Surrogate-model predictions for known or invented materials (not simulated directly):

With ML-r2SCAN meta-GGA, we obtain for a HfNi2Ga contact on CdZnTe2(001) an interface energy per unit area of 0.6 J m⁻².

With ML-r2SCAN meta-GGA, we obtain for Pt7Cu on Cd2SeTe(110) an interface energy per unit area of 0.7 J m⁻².

Calculations on a HfOs contact on AlGaN2(10-10) with ML-r2SCAN meta-GGA yield an interface energy per unit area of 1.0 J m⁻².

Calculations on a LaGe contact on AlN(0001) with ML-r2SCAN meta-GGA yield an interface energy per unit area of 1.7 J m⁻².

With ML-r2SCAN meta-GGA, we obtain for an YAu contact on CdS(0001) an interface energy per unit area of -1.8 J m⁻².

Calculations on a V3Ge contact on Ge(111) with ML-r2SCAN meta-GGA yield an interface energy per unit area of 1.0 J m⁻².

Calculations on a ScNiSi contact on GaN(10-10) with ML-r2SCAN meta-GGA yield an interface energy per unit area of 0.8 J m⁻².

With ML-r2SCAN meta-GGA, we obtain for PtZn on c-BN(001) an interface energy per unit area of 4.8 J m⁻².

Calculations on a CuS contact on Cd2SeTe(110) with ML-r2SCAN meta-GGA yield an interface energy per unit area of 0.4 J m⁻².

Calculations on a CrSi contact on Si(111) with ML-r2SCAN meta-GGA yield an interface energy per unit area of 1.4 J m⁻².

With ML-r2SCAN meta-GGA, we obtain for a LaCo5 contact on Si(001) an interface energy per unit area of -0.2 J m⁻².

Calculations on a Zr2Si contact on AlN(000-1) with ML-r2SCAN meta-GGA yield an interface energy per unit area of 2.0 J m⁻².